Surrogate-model predictions for real and hypothetical materials (not calculations).

ML-DFT (r2SCAN) predicts that VGeAu [P3₂12] has a spin polarisation of current of -10 %.

ML-DFT (r2SCAN) predicts that V₂CoPt₉ [P4/mmm] has a spin polarisation of current of 0 %.

ML-DFT (r2SCAN) gives Mn₂ZnSi [P4mm] a spin polarisation of current of 9 %.

ML-DFT (r2SCAN) predicts that Pd₂CuZn₂Ga [Pmc2₁] has a spin polarisation of current of 21 %.

ML-DFT (r2SCAN) predicts that NbFePdPt [I-4m2] has a spin polarisation of current of -15 %.

ML-DFT (r2SCAN) gives TaIr2Al [P4/mmm] a spin polarisation of current of 4 %.

ML-DFT (r2SCAN) gives SiCo2Pt9 [P4/mmm] a spin polarisation of current of 15 %.

ML-DFT (r2SCAN) gives TaMnPt₂ [P4/mmm] a spin polarisation of current of -57 %.

ML-DFT (r2SCAN) predicts that NiTi2Te4 [Fd-3m] has a spin polarisation of current of 10 %.

ML-DFT (r2SCAN) predicts that Cr₃In₁₄Fe₂₈Co₈P₁₁ [C2] has a spin polarisation of current of 56 %.

ML-DFT (r2SCAN) gives ZrMo₂Mn₉ [Cm] a spin polarisation of current of -1 %.

ML-r²SCAN+rVV10 predicts that MnNb3Fe2Se15 [P21/m] has a spin polarisation of current of 12 %.

ML-DFT (r2SCAN) predicts that MnAm₂PtO₆ [P2₁/c] has a spin polarisation of current of 100 %.

ML-DFT (r2SCAN) gives B₂Mg₄FePt [Amm2] a spin polarisation of current of 22 %.

ML-r²SCAN+rVV10 gives EuGdAgSe₃ [P2₁/m] a spin polarisation of current of 91 %.

ML-DFT (r2SCAN) gives Ni12ZnO3 [P4/mmm] a spin polarisation of current of 12 %.

ML-DFT (r2SCAN) predicts that CaMnGeN [P4/nmm] has a spin polarisation of current of 8 %.

ML-DFT (r2SCAN) predicts that SrCa₄Ce [P4/mmm] has a spin polarisation of current of -4 %.

ML-DFT (r2SCAN) gives AgNi14Ir [Amm2] a spin polarisation of current of 49 %.

ML-DFT (r2SCAN) predicts that Cr₃PtC [Pm-3m] has a spin polarisation of current of -7 %.

ML-DFT (r2SCAN) gives Mg₂CoAl₅Ni₂ [P-4m2] a spin polarisation of current of 22 %.

ML-r²SCAN+U predicts that Mn2(PO4)3 [R-3] has a spin polarisation of current of 94 %.

ML-r²SCAN+U predicts that CoPdIrO6 [Pm] has a spin polarisation of current of -20 %.

ML-DFT (r2SCAN) gives TiNbHfMn [F-43m] a spin polarisation of current of -3 %.